Surrogate-model predictions

{"compound": "InGaZnO4", "space_group": "P2/m, No. 10", "system": "Mn–Re complex (Mn_{i}–Re_{In}), compositionally ordered alloy", "method": "ML-predicted HSE06", "remark": "shallow levels aren't counted", "transition level above valence band (+3/+2) [eV]": 1.79}
{"compound": "m-ZrO2", "system": "Be–Ga complex (Be_{i}–Ga_{Zr})", "method": "estimated HSE06", "remark": "shallow levels aren't counted", "transition level above valence band (-1/-2) [eV]": 5.18}